Zn (0001)/K-terminated KMgF₃ (001) (cubic perovskite type) stack by ML-r²SCAN+rVV10 with HSE06 band edges -> Schottky barrier height for electrons 4.9 eV
TiN (001)/BeAl₂O₄ (101) (olivine type) stack by ML-r²SCAN+rVV10 with HSE06 band edges -> Schottky barrier height for electrons 3.7 eV
Zn (0001)/La₂SiO₅ (1̄01) (X1 oxyorthosilicate type) stack by ML-r²SCAN+rVV10 with HSE06 band edges -> Schottky barrier height for electrons 2.7 eV
RuAl (110)/SiO₂ (0001) (quartz structure) stack by ML-r²SCAN+rVV10 with HSE06 band edges -> Schottky barrier height for electrons 2.5 eV
CuAu (101)/Ta₂O₅ (100) (B-type pentoxide type) stack by ML-r²SCAN+rVV10 with HSE06 band edges -> Schottky barrier height for electrons 0.7 eV
Pb (111)/SrHfO₃ (001) (orthorhombic perovskite type) stack by ML-r²SCAN+rVV10 with HSE06 band edges -> Schottky barrier height for electrons 2.1 eV
Cu (111)/YF₃ (001) (β-YF3 type) stack by ML-r²SCAN+rVV10 with HSE06 band edges -> Schottky barrier height for electrons 4.5 eV
V (110)/Nb₂O₅ (110) (B-type pentoxide type) stack by ML-r²SCAN+rVV10 with HSE06 band edges -> Schottky barrier height for electrons 0.2 eV